A fitted model's guesses.

amorphous Si10Zn6Se49Te35 by ML-r2SCAN+rVV10 (remark: a learned potential made the glass) -> formation energy -0.1 eV per atom
amorphous Y₂O₃-doped ZrO₂ (4.2 mol% Y₂O₃) by ML-r2SCAN+rVV10 (remark: a learned potential made the glass) -> formation energy -3.7 eV per atom